Estimated by a model fitted to DFT

[surrogate r²SCAN+rVV10] TlSbTe2(0001) on top of PbTe(111): work of separation = 0.73 J m⁻²
[surrogate r²SCAN+rVV10] Pm-3m NbIr3(100) on Pa-3 PtP2(100) (remark: this method failed a lab check: work of separation): work of separation = 4.53 J m⁻²
[surrogate r²SCAN+rVV10] CoGa3(001) on top of OsP2(101) (remark: this method failed a lab check: work of separation): work of separation = 3.04 J m⁻²
[surrogate r²SCAN+rVV10] Fm-3m Pt(100) on P63/mmc Cr2AlC(0001): work of separation = 5.89 J m⁻²
[surrogate r²SCAN+rVV10] BaNiO3(10-10) on top of La4Ti3O12(0001): work of separation = 1.01 J m⁻²
[surrogate r²SCAN+rVV10] P42/mnm Bi2MgO6(100) on I41/a SrZnF4(101): work of separation = 1.02 J m⁻²
[surrogate r²SCAN+rVV10] Na(110)/B-terminated rhenium diboride-structured ReB2(0001) (remark: this method has passed no lab check, and failed one on pairs that react): work of separation = 1.52 J m⁻²
[surrogate r²SCAN+rVV10] Ca(111) on ZrO2(101) (tetragonal zirconia structure) (remark: this method failed a lab check: a work of adhesion's change between two substrates): work of separation = 1.07 J m⁻²
[surrogate r²SCAN+rVV10] P63/mmc Ti2GaC(0001) on Fd-3m YRh2(110): work of separation = 4.48 J m⁻²
[surrogate r²SCAN+rVV10] InSbS3(001) on top of Ca2Si(001): work of separation = 1.61 J m⁻²
[surrogate r²SCAN+rVV10] Ba3SnO(110) on top of RuAs2(010) (remark: this method failed a lab check: work of separation): work of separation = 1.14 J m⁻²
[surrogate r²SCAN+rVV10] MnSb(10-10) on top of ZnAl2O4(110) (remark: this method failed a lab check: work of separation): work of separation = 1.17 J m⁻²
[surrogate r²SCAN+rVV10] PdTe(0001) on top of GaS(0001) (remark: this method failed a lab check: work of separation): work of separation = 0.56 J m⁻²
[surrogate r²SCAN+rVV10] TaN(11-20) [P-62m] on top of GaF3(11-20) (remark: this method failed a lab check: work of separation): work of separation = 1.17 J m⁻²
[surrogate r²SCAN+rVV10] Ni(001)/scheelite-structured PbWO4(001) (remark: this method failed a lab check: a work of adhesion's change between two substrates): work of separation = 1.34 J m⁻²
[surrogate r²SCAN+rVV10] P-3m1 MgI2(01-11) on P63mc CdSe(0001)A: work of separation = 0.38 J m⁻²